Surrogate-model predictions for known or invented materials.

ML-DFT-r2SCAN gives RhTaRu₂ (P4/mmm) a dielectric loss factor ε″ at 633 nm wavelength of 30.6. ML-DFT-r2SCAN predicts that S2In3CuAl4 (P-4m2) has a dielectric loss factor ε″ at 633 nm wavelength of 24.2. ML-r2SCAN+rVV10 gives Y₄AuPTe₂ (P2/m) a dielectric loss factor ε″ at 633 nm wavelength of 5.1. ML-DFT-r2SCAN gives NiPdPtAu (P4mm) a dielectric loss factor ε″ at 633 nm wavelength of 19.4. ML-DFT-r2SCAN gives La2SbO5 (Immm) a dielectric loss factor ε″ at 633 nm wavelength of 0.7. ML-DFT-r2SCAN predicts that Hf₂Rh₅Bi (Pbam) has a dielectric loss factor ε″ at 633 nm wavelength of 29.6. ML-DFT-r2SCAN gives CaHfMn2Ga2Pt5 (Immm) a dielectric loss factor ε″ at 633 nm wavelength of 19.7. ML-DFT-r2SCAN gives ScHf₂As₂ (P4/mbm) a dielectric loss factor ε″ at 633 nm wavelength of 18.0.